ML estimates for possibly hypothetical materials.

Ag2OsBr4F2 (space group C2/m) by ML-r2SCAN+rVV10 => VB1–VB2 splitting in the spin channel of the VBM 0.215 eV
Cr2O6Ra (space group Cmcm, no. 63) by ML-r2SCAN+U => VB1–VB2 splitting in the spin channel of the VBM 0.004 eV
Mn3O10Ra4 (space group Cmce, no. 64) by ML-r2SCAN+U => VB1–VB2 splitting in the spin channel of the VBM 0.000 eV
Cl6CsCuIU (space group I-4m2, no. 119) by ML-r2SCAN+rVV10 => VB1–VB2 splitting in the spin channel of the VBM 0.005 eV
Ba2InO6Ru (space group C2/m, no. 12) by ML-DFT-r2SCAN => VB1–VB2 splitting in the spin channel of the VBM 0.109 eV
CdCo2F8Mg (space group Cmmm, no. 65) by ML-r2SCAN+U => VB1–VB2 splitting in the spin channel of the VBM 0.013 eV
Ce2Cl2Ge (space group R-3m, no. 166) by ML-r2SCAN+rVV10 => VB1–VB2 splitting in the spin channel of the VBM 0.003 eV
C6H20CuMnO16 (space group P-1, no. 2) by ML-r2SCAN+U => VB1–VB2 splitting in the spin channel of the VBM 0.180 eV
K3LiSe8U3 (space group R-3m, no. 166) by ML-r2SCAN+rVV10 => VB1–VB2 splitting in the spin channel of the VBM 0.019 eV
TlMnCr2O8 (space group C2/m) by ML-r2SCAN+U => VB1–VB2 splitting in the spin channel of the VBM 0.578 eV
Hg2O20Pb4ReY3 (space group C2/m, no. 12) by ML-DFT-r2SCAN => VB1–VB2 splitting in the spin channel of the VBM 0.034 eV
Ba2MnO11P3 (space group P2_1/c, no. 14) by ML-r2SCAN+U => VB1–VB2 splitting in the spin channel of the VBM 0.001 eV
Bi2Ge6Mn3O13Se2 (space group P1, no. 1) by ML-r2SCAN+U => VB1–VB2 splitting in the spin channel of the VBM 0.114 eV
GaMn2NiO6 (space group P2_1/c, no. 14) by ML-r2SCAN+U => VB1–VB2 splitting in the spin channel of the VBM 0.005 eV
Al2Cr3Ni3O18Sc4 (space group Fdd2, no. 43) by ML-r2SCAN+U => VB1–VB2 splitting in the spin channel of the VBM 0.004 eV
HfMo4O16Pb3 (space group I4_1/a, no. 88) by ML-r2SCAN+U => VB1–VB2 splitting in the spin channel of the VBM 0.009 eV